Estimates from a network trained on simulations for known or invented materials:

Cu7K4Ge2(0001) slab (space group #166) | ML-r²SCAN | WF 2.17 eV
CdNaKSiS4 (space group #82) | ML-r2SCAN+rVV10 | electron band mass 0.33 mₑ
GaDy3Si3 (space group #44) | ML-r²SCAN (remark: 4f levels left out) | predicted energy band gap 0.00 eV
yttrium hexaboride (111) [Pm-3m]/CuAu3 (110) [Pm-3m] stack | ML-r2SCAN+rVV10 (remark: this method failed a lab check) | work of interfacial separation 2.13 J m⁻²